Machine-learning estimates, not calculations

| formula | functional | remark | result |
|---|---|---|---|
| hexagonal MgB2(10-11)/orthorhombic CrSBr(001) stack | surrogate r2SCAN+rVV10 | this method failed a lab check: work of separation | interface separation energy 0.36 J m-2 |
| B3 AlSb(110)/tetragonal Ba2ZrO4(001) stack | surrogate r2SCAN+rVV10 | - | interface separation energy 0.67 J m-2 |
| Zn(0001) on SrO(001) (rock salt structure) | surrogate r2SCAN+rVV10 | this method failed a lab check: a work of adhesion's change between two substrates | work of interfacial separation per unit area 0.79 J m-2 |
| cubic TbHg(100)/rhombohedral Ga2O3(01-12) stack | surrogate r2SCAN+rVV10 | this method failed a lab check: work of separation | interface separation energy 3.32 J m-2 |
| cubic HfC(100)/tetragonal Ba4Sb2O(101) stack | surrogate r2SCAN+rVV10 | this method failed a lab check: work of separation | interface separation energy 0.84 J m-2 |
| hexagonal Ta2AlC(0001)/trigonal TiSe2(0001) stack | surrogate r2SCAN+rVV10 | - | interface separation energy 2.34 J m-2 |
| P4/mmm FePd(001) on Fd-3m HfMo2(100) | surrogate r2SCAN+rVV10 | - | interface separation energy 5.17 J m-2 |
| tetragonal Ti5Si4(101)/hexagonal TiSe(10-10) stack | surrogate r2SCAN+rVV10 | - | interface separation energy 2.21 J m-2 |
| full-Heusler Co2MnGe(100)/tetragonal ZnGeAs2(100) stack | surrogate r2SCAN+rVV10 | this method failed a lab check: work of separation | interface separation energy 2.66 J m-2 |
| cubic AuZn(110)/orthorhombic MoO3(100) stack | surrogate r2SCAN+rVV10 | this method failed a lab check: work of separation | interface separation energy 0.75 J m-2 |
| hexagonal Ti3Se4(10-10)/zinc-blende BN(110) stack | surrogate r2SCAN+rVV10 | this method failed a lab check: work of separation | interface separation energy 1.25 J m-2 |
| hexagonal ScAl3C3(0001)/trigonal La2O2S(0001) stack | surrogate r2SCAN+rVV10 | - | interface separation energy 1.56 J m-2 |